Estimates for ideal, clean interfaces

[ML-r2SCAN+rVV10] Pm-3m YbIn(111) on F-43m ZnS(110) (remark: this method failed a lab check: work of separation): work of separation = 1.16 J m-2
[ML-r2SCAN+rVV10] ε-ZnO2H2 (001) with a tetragonal BaAu2O4 (110) overlayer: work of separation = 1.15 J m-2
[ML-r2SCAN+rVV10] cubic YB6 (110) with an orthorhombic YSi (010) overlayer: work of separation = 2.98 J m-2
[ML-r2SCAN+rVV10] trigonal SnSe2 (0001) with a palmierite-type Ba3V2O8 (0001) overlayer: work of separation = 0.29 J m-2
[ML-r2SCAN+rVV10] bct In (001) with an orthorhombic Pt2Ge3 (201) overlayer: work of separation = 1.53 J m-2
[ML-r2SCAN+rVV10] trigonal TiTe2 (0001) with a tetragonal Mo2N (100) overlayer: work of separation = 1.13 J m-2
[ML-r2SCAN+rVV10] TiAl3-type NbGa3 (001) with a hexagonal Ta4AlC3 (0001) overlayer: work of separation = 4.5 J m-2
[ML-r2SCAN+rVV10] cubic SrPd2 (110) with a MgCu2-type ZrW2 (110) overlayer: work of separation = 3.98 J m-2
[ML-r2SCAN+rVV10] α-Ti3AlC2 (0001) with a D03 LaMg3 (111) overlayer: work of separation = 2.62 J m-2
[ML-r2SCAN+rVV10] Pd (001) on top of rutile-structured GeO2 (110) (remark: this method failed a lab check: a work of adhesion's change between two substrates): work of separation = 1.25 J m-2
[ML-r2SCAN+rVV10] C49 ZrSi2 (001) with a tetragonal HfSiS (001) overlayer: work of separation = 0.8 J m-2
[ML-r2SCAN+rVV10] orthorhombic SnWO4 (010) with an orthorhombic Li2PdO2 (001) overlayer: work of separation = 0.54 J m-2
[ML-r2SCAN+rVV10] cubic TiW (111) [bcc (111)] with a tetragonal NbAs (101) overlayer: work of separation = 3.6 J m-2
[ML-r2SCAN+rVV10] hexagonal Ru (0001) with a cubic TiC (100) overlayer: work of separation = 3.76 J m-2
[ML-r2SCAN+rVV10] Pm-3m HoTl(110) on Fm-3m Cu(111): work of separation = 2.59 J m-2
[ML-r2SCAN+rVV10] P63/mmc La(0001) on Fd-3m YRh2(100): work of separation = 3.33 J m-2
[ML-r2SCAN+rVV10] P63/mmc NiSb(10-10) on P63/mmc BN(0001) (remark: this method failed a lab check: work of separation): work of separation = 0.32 J m-2
[ML-r2SCAN+rVV10] rhombohedral TlBiS2 (0001) with a hexagonal LiPd (0001) overlayer (remark: this method failed a lab check: work of separation): work of separation = 0.64 J m-2
[ML-r2SCAN+rVV10] cubic Sc3InN (110) with a cubic SrPd2 (110) overlayer: work of separation = 2.6 J m-2
[ML-r2SCAN+rVV10] hexagonal Hf (10-10) with a body-centered cubic Li (100) overlayer: work of separation = 1.83 J m-2
[ML-r2SCAN+rVV10] orthorhombic BaMgF4 (010) with a post-perovskite CaPtO3 (110) overlayer: work of separation = 0.91 J m-2
[ML-r2SCAN+rVV10] Ti(0001) on TiSi(110) (FeB structure) (remark: this method has passed no lab check, and failed one on pairs that react): work of separation = 3.85 J m-2
[ML-r2SCAN+rVV10] monoclinic TaON (100) with a t-ZrO2 (100) overlayer: work of separation = 1.67 J m-2
[ML-r2SCAN+rVV10] Ru (0001) on top of polar orthorhombic hafnia-structured HfO2 (100) (remark: this method failed a lab check: a work of adhesion's change between two substrates): work of separation = 1.55 J m-2